Learned estimates of DFT results for real and hypothetical materials (not first-principles results):

compound, functional, remark, result
Pnma GeSe(100) on Ia-3 Y2O3(110), ML-r2SCAN+rVV10 with HSE06 band edges, -, valence-band offset (GeSe minus Y2O3) 2.98 eV
"rhombohedral Bi2Te2Se (0001) deposited on orthorhombic Sr2Sn (001), fit 2", ML-r2SCAN+rVV10 with HSE06 band edges, -, valence-band offset (Bi2Te2Se minus Sr2Sn) -1.07 eV
cubic C (110) deposited on trigonal Ho2O2Se (01-11), ML-r2SCAN+rVV10 with HSE06 band edges, 4f levels left out, valence-band offset (C minus Ho2O2Se) -0.21 eV
trigonal SiO2 (10-10) deposited on cubic Cu3NbS4 (110), ML-r2SCAN+rVV10 with HSE06 band edges, -, valence-band offset (SiO2 minus Cu3NbS4) -3.10 eV
orthorhombic Cs2P3 (111) deposited on hexagonal MoTe2 (0001), ML-r2SCAN+rVV10 with HSE06 band edges, -, valence-band offset (Cs2P3 minus MoTe2) 0.88 eV
cubic ZnSe (110) deposited on cubic CuI (110), ML-r2SCAN+rVV10 with HSE06 band edges, -, valence-band offset (ZnSe minus CuI) -0.73 eV
tetragonal BaSe3 (001) deposited on cubic PbSe (100), ML-r2SCAN+rVV10 with HSE06 band edges, -, valence-band offset (BaSe3 minus PbSe) -1.73 eV
P4/nmm LaOBr(001) on I-42d CuAlSe2(110), ML-r2SCAN+rVV10 with HSE06 band edges, -, valence-band offset (LaOBr minus CuAlSe2) -1.89 eV
cubic YN (100) deposited on trigonal GeO2 (10-10), ML-r2SCAN+rVV10 with HSE06 band edges, -, valence-band offset (YN minus GeO2) 2.88 eV
rhombohedral RbLuO2 (0001) deposited on tetragonal TeO2 (100), ML-r2SCAN+rVV10 with HSE06 band edges, -, valence-band offset (RbLuO2 minus TeO2) 1.81 eV
P63mc AlN(0001)A on P63/mmc MoTe2(0001), ML-r2SCAN+rVV10 with HSE06 band edges, -, valence-band offset (AlN minus MoTe2) -1.29 eV
Pnma BaCu2S2(001) on F-43m InAs(110), ML-r2SCAN+rVV10 with HSE06 band edges, -, valence-band offset (BaCu2S2 minus InAs) -0.04 eV
cubic LiBr (100) deposited on hexagonal CdSe (10-10), ML-r2SCAN+rVV10 with HSE06 band edges, -, valence-band offset (LiBr minus CdSe) -1.33 eV
rhombohedral CuAlO2 (01-12) deposited on cubic GaSb (110), ML-r2SCAN+rVV10 with HSE06 band edges, -, valence-band offset (CuAlO2 minus GaSb) -1.62 eV
monoclinic LaTaO4 (001) deposited on trigonal ZrS2 (0001), ML-r2SCAN+rVV10 with HSE06 band edges, -, valence-band offset (LaTaO4 minus ZrS2) -0.16 eV
tetragonal Ba4As2O (101) deposited on cubic CsF (100), ML-r2SCAN+rVV10 with HSE06 band edges, -, valence-band offset (Ba4As2O minus CsF) 5.42 eV
zinc-blende BeTe (110) deposited on tetragonal Ba2ZnN2 (110), ML-r2SCAN+rVV10 with HSE06 band edges, -, valence-band offset (BeTe minus Ba2ZnN2) -0.50 eV
trigonal ZrS2 (0001) deposited on tetragonal MnF2 (110), ML-r2SCAN+rVV10 with HSE06 band edges, -, valence-band offset (ZrS2 minus MnF2) 0.67 eV
orthorhombic GeF2 (100) deposited on tetragonal CuGaS2 (101), ML-r2SCAN+rVV10 with HSE06 band edges, -, valence-band offset (GeF2 minus CuGaS2) -1.70 eV
tetragonal Ba2SnO4 (001) deposited on hexagonal ScAl3C3 (0001), ML-r2SCAN+rVV10 with HSE06 band edges, -, valence-band offset (Ba2SnO4 minus ScAl3C3) -4.00 eV
rhombohedral NaTmS2 (10-14) deposited on orthorhombic PbCl2 (001), ML-r2SCAN+rVV10 with HSE06 band edges, 4f levels left out, valence-band offset (NaTmS2 minus PbCl2) 1.44 eV
cubic NaBr (100) deposited on orthorhombic Zn2SnO4 (001) [spinel (100)], ML-r2SCAN+rVV10 with HSE06 band edges, -, valence-band offset (NaBr minus Zn2SnO4) -0.18 eV
Fm-3m BaF2(110) on F-43m AlP(110), ML-r2SCAN+rVV10 with HSE06 band edges, -, valence-band offset (BaF2 minus AlP) -5.11 eV
rhombohedral CaPdF6 (01-12) deposited on monoclinic Ga2O3 (100), ML-r2SCAN+rVV10 with HSE06 band edges, -, valence-band offset (CaPdF6 minus Ga2O3) -1.80 eV
"trigonal CaI2 (0001) deposited on tetragonal BaS3 (100), fit 2", ML-r2SCAN+rVV10 with HSE06 band edges, -, valence-band offset (CaI2 minus BaS3) -1.18 eV
c-BN (110) deposited on zinc-blende ZnTe (111)B, ML-r2SCAN+rVV10 with HSE06 band edges, -, valence-band offset (BN minus ZnTe) -2.99 eV
pyrochlore La2Zr2O7 (110) deposited on cubic BaZrO3 (110), ML-r2SCAN+rVV10 with HSE06 band edges, -, valence-band offset (La2Zr2O7 minus BaZrO3) 0.02 eV
P63mc ZnO(0001)A on P-42m AgIn5Se8(001), ML-r2SCAN+rVV10 with HSE06 band edges, -, valence-band offset (ZnO minus AgIn5Se8) -0.72 eV
tetragonal Sr4P2O (001) deposited on apatite Ca5P3O12F (11-20), ML-r2SCAN+rVV10 with HSE06 band edges, -, valence-band offset (Sr4P2O minus Ca5P3O12F) 4.14 eV
hexagonal SrAgP (10-10) deposited on cubic AlAs (110), ML-r2SCAN+rVV10 with HSE06 band edges, -, valence-band offset (SrAgP minus AlAs) 1.25 eV
P4/nmm ThOTe(001) on P-4m2 InGaP2(100) [zincblende (110)], ML-r2SCAN+rVV10 with HSE06 band edges, -, valence-band offset (ThOTe minus InGaP2) -0.19 eV
monoclinic LuTaO4 (010) deposited on cubic RbHgF3 (100), ML-r2SCAN+rVV10 with HSE06 band edges, -, valence-band offset (LuTaO4 minus RbHgF3) -0.35 eV